Estimates, from a fitted model

For each compound: ML-estimated phonon thermal conductivity [W/(m K)]; ML-estimated Debye temperature θ_D [K]; ML-estimated bulk modulus [GPa]; ML-estimated thermal conductivity λ [W/(m K)]
LaCrAs₃ is 3.28 276 96 5.1
Rb₆Ce₆Pt₁₇ is 2.25 156 84 9
B₂OsSe is 30.1 369 165 25
ZrZn₅ is 3.93 357 99 24
Si₀.₀₄CoNb₀.₈₅Sb₀.₉₆ is 4.14 366 153 7.0
GeLa₃SbO₇ is 1.41 352 100 1.5
CuIn₀.₂₁Al₀.₇₉Te₂ is 4.14 219 50 2.9
KBaHS2 is 1.00 197 22.2 1.4
Ba₂HfS₂Se₂ is 1.64 231 59 1.0
CsTmZnS₃ [Cmcm, #63] is 1.76 221 32.0 1.3
PtFe₂Ir is 6.6 303 217 29
RbTaSnS₅ is 0.83 202 25.7 0.9
Pt₀.₉₉Rh₀.₀₁As₂ [Pa3̄, #205] is 18.3 369 215 15
Si₀.₁Sb₂Te₀.₉Rh is 1.76 230 86 2.3
EuAs₂Al₄Cd₂Sb₄ is 2.47 229 54 2.2
HfCoSb₂ is 3.90 282 104 14